Estimates, from a fitted model

For each compound: ML-estimated Debye temperature Θ_D [K]; ML-estimated polycrystalline bulk modulus [GPa]
Cr2Rh3Co6 = 450 200
BPd3V2 = 370 210
SrAg13 = 210 90
Ca0.14Sr0.86Pd3P = 230 110
RbZn12.99Rh0.01 = 310 61
LaPtGe3 = 280 110
LaSi4As12 = 280 51
GdFe2.2Ni0.8 = 290 100